Estimates, from a fitted model

# ML-estimated heat conductivity [W/(m K)]; ML-estimated bulk modulus [GPa]; ML-estimated highest phonon frequency [cm-1]; ML-estimated energy of formation [eV/atom]; ML-estimated Debye temperature Θ_D [kelvin]
Hf3Co3Sb4 = 4.66, 131, 260, -0.62, 330
SrAlAgS3 = 0.82, 53, 440, -1.46, 280
CaMgGeO4 = 3.68, 97, 800, -2.81, 530
PRhO3 = 10.6, 49.1, 1100, -1.75, 340
scandium(III) selenide = 2.88, 56, 280, -1.91, 300
P21/c NdAs5O14 = 2.94, 68, 1000, -1.79, 390
Pb0.09Sn0.91S = 0.81, 35.1, 270, -0.49, 220
OFeSb = 5.1, 116, 500, -0.91, 420